Surrogate-model predictions

| Crystal | System | Method | Remark | Transition level above valence band (0/-1) [eV] |
|---|---|---|---|---|
| diamond | complex of potassium on the carbon site and an extra, interstitial hydrogen atom | surrogate HSE06 | shallow levels aren't counted | 2.12 |